{"formula": "Pt(111) on Ta2C(01−11) (anti-CdI2 structure)", "xc": "ML-r2SCAN+rVV10", "remark": "this method failed a lab check", "separation work [J m⁻²]": 4.8}
{"formula": "Al3Sc (111) on top of Mo2N (101)", "xc": "ML-r2SCAN+rVV10", "remark": "this method failed a lab check", "separation work [J m⁻²]": 3.3}
{"formula": "Bi(0001) on VC(110) (rock salt structure)", "xc": "ML-r2SCAN+rVV10", "remark": "this method failed a lab check", "separation work [J m⁻²]": 1.5}
{"formula": "Rh (111) on top of NiSi2 (110)", "xc": "ML-r2SCAN+rVV10", "remark": "this method failed a lab check", "separation work [J m⁻²]": 4.6}
{"formula": "Ca (001) on top of Sr-terminated SrHfO3 (010)", "xc": "ML-r2SCAN+rVV10", "remark": "this method failed a lab check", "separation work [J m⁻²]": 1.0}
{"formula": "Ce (111) on top of tetragonal zirconia-structured HfO2 (101)", "xc": "ML-r2SCAN+rVV10", "remark": "this method failed a lab check", "separation work [J m⁻²]": 1.8}
{"formula": "Sb(0001) on YVO4(110) (zircon structure)", "xc": "ML-r2SCAN+rVV10", "remark": "this method failed a lab check", "separation work [J m⁻²]": 0.3}
{"formula": "Ir (001) on top of C-terminated W2C (110)", "xc": "ML-r2SCAN+rVV10", "remark": "this method failed a lab check", "separation work [J m⁻²]": 4.5}
{"formula": "Sc (0001) on top of LaPO4 (010)", "xc": "ML-r2SCAN+rVV10", "remark": "this method failed a lab check", "separation work [J m⁻²]": 1.2}
{"formula": "Sb (0001) on top of Co-terminated CoSi (111)", "xc": "ML-r2SCAN+rVV10", "remark": "this method failed a lab check", "separation work [J m⁻²]": 1.3}
{"formula": "Pt (111) on top of Ga-terminated Ti2GaC (0001)", "xc": "ML-r2SCAN+rVV10", "remark": "this method failed a lab check", "separation work [J m⁻²]": 4.3}
{"formula": "Y (0001) on top of MgSiN2 (010)", "xc": "ML-r2SCAN+rVV10", "remark": "this method failed a lab check", "separation work [J m⁻²]": 2.5}